Rb2Se(111) [Fm-3m] deposited on Pd3P2S8(0001) [P-3m1] by ML-r²SCAN+rVV10 (remark: this method failed a lab check) → work of separation 0.18 J/m²
P63/mmc La(0001) on F-43m GaP(110) by ML-r²SCAN+rVV10 (remark: this method failed a lab check) → work of separation 2.26 J/m²
Pnma LaYO3(110) on R-3c Ga2O3(10-11) by ML-r²SCAN+rVV10 (remark: this method failed a lab check) → work of separation 2.20 J/m²
RbSmS2(0001) [R-3m] deposited on GaP(110) [F-43m] by ML-r²SCAN+rVV10 (remark: this method failed a lab check) → work of separation 0.22 J/m²
CrB(010) [Cmcm] deposited on InAs(110) [F-43m], coincidence cell 2 by ML-r²SCAN+rVV10 (remark: this method failed a lab check) → work of separation 2.45 J/m²
Ni3N(0001) [P6322] deposited on PbS(100) [Fm-3m] by ML-r²SCAN+rVV10 (remark: this method failed a lab check) → work of separation 2.03 J/m²
HfIr3(110) [Pm-3m] deposited on ScAs(110) [F-43m] by ML-r²SCAN+rVV10 (remark: this method failed a lab check) → work of separation 3.52 J/m²
P42/mnm FeF2(101) on Pm-3m NiAl(110) by ML-r²SCAN+rVV10 (remark: this method failed a lab check) → work of separation 1.43 J/m²
Im-3m Li(111) on P-3m1 NiTe2(0001) by ML-r²SCAN+rVV10 (remark: this method failed a lab check) → work of separation 1.68 J/m²
Pm-3m CsBr(110) on C2/m NbTe2(20-1), fit 2 by ML-r²SCAN+rVV10 (remark: this method failed a lab check) → work of separation 0.25 J/m²
YSi2(001) [I41/amd] deposited on ScAlN2(100) [Pmc21] [wurtzite (11-20)] by ML-r²SCAN+rVV10 (remark: this method failed a lab check) → work of separation 1.86 J/m²
LaScO3(100) [Pnma] deposited on Sb2Se3(100) [Pnma] by ML-r²SCAN+rVV10 (remark: this method failed a lab check) → work of separation 0.53 J/m²
ZrO2(001) [P42/nmc] deposited on TbVO4(110) [I41/amd] by ML-r²SCAN+rVV10 (remark: this method failed a lab check) → work of separation 1.74 J/m²
TiN(100) [Fm-3m] deposited on WSi2(110) [I4/mmm], coincidence cell 2 by ML-r²SCAN+rVV10 (remark: this method failed a lab check) → work of separation 2.09 J/m²
GeO2(10-10) [P3121] deposited on CuBS2(110) [I-42d] by ML-r²SCAN+rVV10 (remark: this method failed a lab check) → work of separation 1.27 J/m²
CdCl2(0001) [R-3m] deposited on LaGaO3(110) [Pnma] by ML-r²SCAN+rVV10 (remark: this method failed a lab check) → work of separation 0.28 J/m²